Estimated by a model fitted to DFT

| compound | method | remark | ideal work of separation [J m⁻²] |
|---|---|---|---|
| Pm-3m TmIn3(100) on I41/amd ScPO4(110) | surrogate r2SCAN+rVV10 | this method failed a lab check: work of separation | 0.88 |
| LuRh2(111) grown on TmOI(001) | surrogate r2SCAN+rVV10 | this method failed a lab check: work of separation | 1 |
| Sb(0001) on SiC(110) (zinc blende structure) | surrogate r2SCAN+rVV10 | this method failed its lab check | 1.18 |
| Pnma Ru2Si(010) on P63/mmc LiNbO2(0001) | surrogate r2SCAN+rVV10 | this method failed a lab check: work of separation | 1.04 |
| R-3m B6O(10-11) on R-3m RbTbSe2(10-14) | surrogate r2SCAN+rVV10 | - | 1.29 |
| Pnma LaInO3(110) on I-42d AgAlS2(103) | surrogate r2SCAN+rVV10 | - | 1.46 |
| Cu3Sn(100) grown on TaSb2(20-1) | surrogate r2SCAN+rVV10 | - | 1.54 |
| Mg(0001) grown on SrSn(010) | surrogate r2SCAN+rVV10 | - | 0.73 |
| I4/mcm Ta5Ge3(110) on R-3c Ga2O3(01-12) | surrogate r2SCAN+rVV10 | this method failed a lab check: work of separation | 2.75 |
| ZrGe(001) grown on hexagonal CdS(10-10) | surrogate r2SCAN+rVV10 | this method failed a lab check: work of separation | 1.1 |
| Nb5Ge3(211) grown on HfSe3(10-1) | surrogate r2SCAN+rVV10 | this method failed a lab check: work of separation | 2.13 |
| P63mc CdS(10-10) on Cmcm KCuO2(010) | surrogate r2SCAN+rVV10 | - | 0.21 |